A fitted model's guesses (not calculations):

ML-r²SCAN+U gives ZnNi2MoO6 (R3, #146) an energy separation to the next valence band of the same spin of 0.013 eV.
ML-r2SCAN meta-GGA gives Hf3TaN2 (P6_3/mmc, #194) a cohesion energy of 7.36 eV/atom.
ML-r²SCAN shifted to the HSE06 gap predicts that LiTeO2 (P2_1/c, #14) has a birefringence Δn at 589 nm of 0.38.
ML-r2SCAN meta-GGA predicts that ScMg2Ge (P4/mmm, #123) has an ωp,max of 4.97 eV.